Formula	Space group	Case	Method	Remark	Result
Zr5NiP4Pt3	P2/c	-	ML-r2SCAN	-	plasma frequency 2.43 eV
cubic lithium(110)/hexagonal molybdenum diselenide (0001)	-	-	ML-r2SCAN+rVV10	this method failed a lab check	work of separation 0.84 J/m²
MgHfO3	R-3	(0001) face, from the bulk band edges	ML-HSE06	-	ionization energy 6.70 eV
amorphous Ga16Ge25Te21S38	-	-	ML-r2SCAN+D3	a learned potential made the glass	formation energy -0.30 eV/atom
palladium(001)/tantalum pentoxide (111) interface	-	-	ML-r2SCAN+rVV10	this method failed a lab check	work of separation 1.13 J/m²
K3Ag(SO4)2	P-3m1	-	ML-r2SCAN	-	bulk modulus 42.7 GPa
Sr2SBr2	P-3m1	-	ML-HSE06	-	predicted band gap 4.60 eV
K5Al2ZnInI14	I4/mcm	-	ML-r2SCAN+rVV10	-	electron effective mass 0.81 electron masses